Approximate values from a learned model for materials that may not exist.

Calculations on Zr6CGa2 [C2/m] with ML-DFT-r2SCAN yield an ε2^inter(1.5 eV) of 23.8. Calculations on Ca3Pd8Cu [R3m] with ML-DFT-r2SCAN yield an ε2^inter(1.5 eV) of 24.6.